Surrogate-model predictions

## GaP, Ba(i)^+2, zinc-blende
ML-estimated r2SCAN results
migration barrier: 1.41 eV

## Ge [Fd-3m], Ru atom at an interstitial site with charge +3, diamond-cubic
ML-predicted r2SCAN results
migration barrier: 0.96 eV